Estimates for ideal, clean interfaces

When Ti(0001) [P6_3/mmc]/YF3(101) [Pnma] is calculated with ML-estimated r2SCAN+rVV10 (remark: this method failed a lab check: work of separation), the interface separation energy is 1.05 J/m².
When Pa-3 PdAs2(110) on Im-3m Cr(110) is calculated with ML-estimated r2SCAN+rVV10, the interface separation energy is 3.09 J/m².
We ran ML-estimated r2SCAN+rVV10 on Fm-3m CaF2(111) on Immm K2PtS2(011) and found that its interface separation energy is 0.39 J/m².
When Na(100) [Im-3m]/Ac(100) [Fm-3m] is calculated with ML-estimated r2SCAN+rVV10, the interface separation energy is 0.89 J/m².